Estimated by a model fitted to DFT

{"compound": "zinc-blende GaAs", "system": "Zr(Ga)–O(i) center", "method": "surrogate HSE06", "E_b (> 0 is attractive) for neutral pair from neutral constituents [eV]": 0.35}
{"compound": "monoclinic ZrO2", "system": "Sr(Zr)–N(i) center", "method": "estimated HSE06", "E_b (> 0 is attractive) for Sr(Zr)²⁻ + N(i)⁺ → (Sr(Zr)–N(i))⁻ [eV]": 1.08}